# Machine-learning estimates for real and hypothetical materials (not simulated directly)

When a P63/mmc Zr(0001)/P63/mmc AlTi4N3(0001) junction, coincidence cell 2 is calculated with ML-r2SCAN+rVV10 (remark: this method failed a lab check), the interface separation energy is 4.29 J m⁻².

We ran ML-r2SCAN+rVV10 on a Cmcm ZrSi(010)/C2/c Ba2ZnO3(001) junction (remark: this method failed a lab check) and found that its interface separation energy is 1.29 J m⁻².

We ran ML-r2SCAN+rVV10 on Fd-3m ZrW2(110) on P21/c TlAsS2(001) (remark: this method failed a lab check) and found that its interface separation energy is 3.75 J m⁻².

We ran ML-r2SCAN+rVV10 on a F-43m ZnSe(110)/Fm-3m KCl(100) junction (remark: this method failed a lab check) and found that its interface separation energy is 0.19 J m⁻².